At the ML-r2SCAN+rVV10 with HSE06 band edges level, a film of Co(0001) on Ca-terminated CaSnO3(010) shows a ΦBn of 0.52 eV. According to ML-r2SCAN+rVV10 with HSE06 band edges, Pt3Sn(111) on GaPO4(01−12) (berlinite structure) has a ΦBn of 2.93 eV. At the ML-r2SCAN+rVV10 with HSE06 band edges level, a film of Mo(110) on SnO2(100) shows a ΦBn of -0.50 eV. At the ML-r2SCAN+rVV10 with HSE06 band edges level, a film of Y(0001) on MgO(001) shows a ΦBn of 1.97 eV. According to ML-r2SCAN+rVV10 with HSE06 band edges, a film of Fe(110) on YPO4(100) has a ΦBn of 3.46 eV. At the ML-r2SCAN+rVV10 with HSE06 band edges level, a film of Au(001) on LaGaO3(100) shows a ΦBn of 2.49 eV. According to ML-r2SCAN+rVV10 with HSE06 band edges, a film of Nb(110) on Sr-terminated SrZrO3(101) has a ΦBn of 0.84 eV. According to ML-r2SCAN+rVV10 with HSE06 band edges, a film of Sn(100) on BaO-terminated BaSnO3(001) has a ΦBn of -0.44 eV. According to ML-r2SCAN+rVV10 with HSE06 band edges, a film of Hf(0001) on MgWO4(010) has a ΦBn of 0.50 eV. At the ML-r2SCAN+rVV10 with HSE06 band edges level, a film of Be(0001) on MgCO3(10−14) shows a ΦBn of 3.20 eV. At the ML-r2SCAN+rVV10 with HSE06 band edges level, a film of Ta(110) on CaMoO4(001) shows a ΦBn of 0.58 eV. At the ML-r2SCAN+rVV10 with HSE06 band edges level, a film of Ca(111) on Y2O3(110) shows a ΦBn of 1.09 eV. At the ML-r2SCAN+rVV10 with HSE06 band edges level, a film of CuPd(110) on MgAl2O4(001) shows a ΦBn of 3.58 eV. According to ML-r2SCAN+rVV10 with HSE06 band edges, a film of Ru(0001) on CdF2(111) has a ΦBn of 0.63 eV. At the ML-r2SCAN+rVV10 with HSE06 band edges level, a film of Fe(110) on NaF(001) shows a ΦBn of 3.39 eV. According to ML-r2SCAN+rVV10 with HSE06 band edges, a film of Ir(001) on Si-terminated La2SiO5(010) has a ΦBn of 2.91 eV.